| Crystal | Method | Remark | Valence band offset E_v(first layer) − E_v(second layer) [eV] |
|---|---|---|---|
| junction between β-Al0.75In0.5Ga0.75O3 and β-AlGaO3 grown on β-Ga2O3(−201) | an ML model of a dielectric-dependent hybrid + SOC | this method failed a lab check | 0.49 |